Estimated by a model fitted to DFT

Compound & Case & Theory & Remark & (+/-) charge transition level below the CBM [eV] \\
\hline
baddeleyite-type HfO2 & iodine dopant on an oxygen site paired with a barium dopant on a hafnium site & surrogate hybrid DFT (HSE06) & shallow levels aren't counted & 3.76 \\